Estimated by a model fitted to DFT

{"compound": "β-gallium oxide", "system": "O_i–C_Ga", "method": "ML-predicted HSE", "binding energy for (C_Ga–O_i)^{+2} formed from C_Ga^{+1} + O_i^{+1} (positive = bound) [eV]": 0.86}
{"compound": "polar orthorhombic hafnium oxide", "space_group": "Pca2_1", "system": "S_O–Be_Hf", "method": "surrogate HSE", "binding energy for Fermi level in the middle of the gap (positive = bound) [eV]": 1.37}
{"compound": "4H-silicon carbide", "system": "O_i–Pt_C", "method": "ML-estimated HSE", "binding energy for (Pt_C–O_i)^{+2} formed from Pt_C^{+2} + O_i^{0} (positive = bound) [eV]": 1.65}
{"compound": "wurtzite GaN", "space_group": "P63mc", "system": "P on Ga's site next to Sc on Ga's site", "method": "ML-predicted HSE", "binding energy for neutral pair from neutral constituents (positive = bound) [eV]": 0.42}